Y2MgMn4As3 in P-4m2 / ML-r²SCAN / longitudinal sound speed: 4.84 km/s
GaPt32Rh7 in Pmmn / ML-r²SCAN / longitudinal sound speed: 4.31 km/s